Estimates from a network trained on simulations for possibly hypothetical materials (not first-principles results):

[ML-r²SCAN] amorphous Hf49Y36Zr15 oxide (remark: a learned potential made the glass): εs = 20.1
[an ML model of the study of a defect (r2SCAN, against HSE06's band edges)] InAlP2 (P-4m2), N replacing P (remark: further charges may be stable): formation energy of the defect with the Fermi level at mid-gap, under growth conditions that favour it = 1.76 eV
[ML-r2SCAN+rVV10] Fd-3m C(110) on Pmc21 ScAlN2(100) [wurtzite (11-20)] (remark: this method failed a lab check): work of separation = 2.68 J m-2
[ML-GGA-PBEsol] Ac4Ge3 (I-43d), (110) surface: vacuum work function = 2.74 eV
[ML-r²SCAN] Ta20Co3Pd (Cmmm): E_form = -0.05 eV atom⁻¹
[ML-r2SCAN+rVV10] tetragonal Zr2Ni(110) on a tetragonal CdSnAs2(110) substrate (remark: this method failed a lab check): work of separation = 2.87 J m-2
[ML-r²SCAN] YPd2Co (Pmn21): E_form = -0.52 eV atom⁻¹
[ML-r2SCAN, quasi-harmonic to first order] Sm2Zr2O7 (I4/m): αV/3 at 300 K (r2SCAN) = 9.0 ppm/K